{"formula": "I4/mmm Rb2HgO2(001) on P42/mnm SnO2(100)", "xc": "ML-r²SCAN+rVV10", "remark": "this method failed a lab check", "W_sep [J m-2]": 0.4}